# Machine-learning estimates for possibly hypothetical materials

compound, space group, theory, remark, estimated band gap [eV]
rhombohedral ordered Y₂Hf₁.₈₇₅Zr₀.₁₂₅O₇, No. 166, ML-HSE06, -, 4.77
monoclinic LiICl₆, No. 12, ML-HSE06, -, 2.89
TbNi7Ge4B2Ru3, Im-3m, ML-HSE06, 4f levels left out, 0.00
orthorhombic MnLa₂SnO₄, No. 58, ML-HSE06, -, 1.36